These calculated values have been blurred a little, so none is exact

Formula  System  Theory  Result
anatase TiO₂  Agᵢ diffusion, 2+ charge state, unpaired electrons: 1  approximate r²SCAN  3D migration energy barrier Em 0.26 eV
hexagonal BN  Crᵢ diffusion, 1+ charge state, unpaired electrons: 5  approximate r²SCAN  migration energy for two-dimensional diffusion in the (0 0 1) plane 0.08 eV
bixbyite Sc₂O₃  Sᵢ diffusion, 2+ charge state  approximate r²SCAN  3D migration energy barrier Em 1.02 eV